ML estimates (not calculations).

- tetragonal hafnium oxide (001)/rhombohedral TiNb3O6(10-11): ML-r2SCAN+rVV10 with HSE06 band edges valence band offset of HfO2 with respect to TiNb3O6 -3.43 eV
- Ca2RhAl3 in P6/mmm, (20-21) surface: ML-r2SCAN work function Φ 3.38 eV
- Ga0.3125In0.6875As/magnesium sulfide grown on GaP0.375Sb0.625(001): ML-HSE06 + spin-orbit coupling (remark: this method failed a lab check) valence band offset of In0.6875Ga0.3125As with respect to MgS 2.27 eV
- (111) Ca2MgTcO6 surface in P21/c: ML-RPBE RPBE-calculated nitrogen adsorption energy ΔE_N* 1.16 eV
- Ba2Au4Ga3Sb in P-4m2: ML-r2SCAN formation enthalpy -0.63 eV atom⁻¹
- Y3Ga/a-ZrO2 interface: ML-r2SCAN (remark: a learned potential made the glass; this method failed a lab check) metal gate effective work function 3.56 eV
- monolayer InSe on ZrSiTe: ML-r2SCAN+rVV10 with HSE06 band edges (remark: this method failed a lab check) φBn 0.86 eV
- InAs0.1875P0.75Sb0.0625/aluminum arsenide grown on Ge(110): ML-HSE06 + spin-orbit coupling (remark: this method failed a lab check) conduction band offset of AlAs with respect to InAs0.1875P0.75Sb0.0625 0.42 eV
- monolayer WSi2N4 on CoSi2(111): ML-r2SCAN+rVV10 unrelaxed work of separation W_sep 0.34 J/m^2
- La3Pd7Pt4 in C2/m: ML-r2SCAN estimated band gap Eg 0.00 eV
- BaAg2V4O12 in P4/nbm, absolute temperature 300 K: ML-r2SCAN isotopically pure lattice thermal conductivity 1.23 W/(m·K)
- amorphous Ge11As57Te6Se26: ML-HSE06 (remark: a learned potential made the glass) estimated Eg excluding tail states 1.76 eV
- Sr4CuO5 in P42/m: ML-r2SCAN incompressibility 97 GPa
- Pd2SrZn2S5 in P1: ML-r2SCAN r2SCAN high-frequency relative permittivity 8.2
- MnZn3Ni8Cl24 in R-3m: ML-r2SCAN+U+rVV10 mh* 4.5 m₀
- (10-1) Hf2PdAs surface in P21/m: an ML model of the study of adsorption in HSE06+D4 (starting from r2SCAN's structures) ΔE_ads of H (HSE06-D4) -0.69 eV
- Li2ZnFe2O5 in Cm: an ML model of a calculation of effective masses (r2SCAN on HSE06's structure, without spin-orbit coupling) average hole effective mass 2.30 m₀
- niobium-germanium in contact with AlGaSb2(110): ML-r2SCAN interfacial energy 0.79 J/m^2
- (110) ScPt surface in Pnma: ML-r2SCAN+rVV10 surface energy per unit area 1.69 J/m^2
- (0001) NdInGa4CuSn surface in P3m1: ML-r2SCAN surface energy per unit area 0.54 J/m^2
- C18H30SrN4O6S2 in P-1: ML-r2SCAN+rVV10 formation enthalpy -0.37 eV atom⁻¹
- Sr3Li3Cu6Pd2Rh4 in R3m: ML-r2SCAN incompressibility 89 GPa
- MgCd2Te3 in Cc, Li_{Mg} center, optimal growth conditions for forming the defect: ML-r2SCAN+rVV10 with HSE06 band edges (remark: further charges may be stable) formation energy (EF = Eg/2) 0.20 eV
- amorphous 62SiO2·29.3MgO·8.7Al2O3: an ML model of a learned potential mass per unit volume 2.48 g cm⁻³